Estimated by a model fitted to DFT

| Crystal | Symmetry | Case | Theory | Remark | Result |
|---|---|---|---|---|---|
| zinc-blende GaSb | F-43m | Sc on Ga's site next to interstitial Na | ML-predicted HSE06 | - | binding energy (Fermi level at the valence band's top) 0.1 eV |
| 3C-SiC | - | Ti(i) [+2] | ML-estimated HSE06 | - | migration barrier 2.62 eV |
| Si-I | - | 1NN complex of the Si monovacancy with an interstitial C atom | ML-estimated HSE06 | - | complex binding energy, v_Si(0) + C_i(+1) → v_Si–C_i(+1) 3.17 eV |
| baddeleyite (ZrO2) | - | nearest-neighbor pair of C replacing an O atom and Ag substituting for Zr | surrogate HSE06 | - | binding energy (positive if they attract) (Ag_Zr(-3) + C_O(+4) → Ag_Zr–C_O(+1)) 4.15 eV |
| C | Fd-3m | complex of the Sn_C substitutional defect and the K interstitial at nearest-neighbour separation | ML-predicted HSE06 | - | binding energy (positive if they attract) (Fermi level at the conduction band's bottom) 0.3 eV |
| rutile GeO2 | - | interstitial K atom as a nearest neighbour of the F interstitial | ML-estimated HSE06 | - | reaction energy gain for F_i(0) + K_i(+1) → F_i–K_i(+1) 0.43 eV |
| 2H-WSe2 | - | first-neighbour pair formed by Li at an interstitial site and Al on the W sublattice | ML-HSE06 | shallow levels aren't counted | -1/-2 level, VBM-referenced 0.57 eV |
| HfO2 | Pca21 | Si on Hf's site next to W on Hf's site | surrogate HSE06 | - | complex binding energy for total charge -4 -0.07 eV |